Approximate values from a learned model:

Calculations on BaHf(PO₄)₂ [C2/c] with ML-HSE yield a high-frequency dielectric constant of 2.8.

With ML-r2SCAN with HSE06 band edges, we obtain for an YPd₃/Si (111) Schottky contact, with segregated P (remark: this method failed a lab check) an electron Schottky barrier of 0.5 eV.

Calculations on the SrGeO₃/LaScO₃ heterojunction, strained to SrSnO₃ (001) with an ML model of a dielectric-dependent hybrid + SOC (remark: this method failed a lab check) yield a hole barrier from SrGeO₃ into LaScO₃ of 0.2 eV.

Calculations on tetragonal CuAlSe₂ (103) contacted by H-phase Ti₂AlN (0001) with ML-r2SCAN+rVV10 with HSE06 band edges (remark: this method failed a lab check) yield an electron Schottky barrier of 1.0 eV.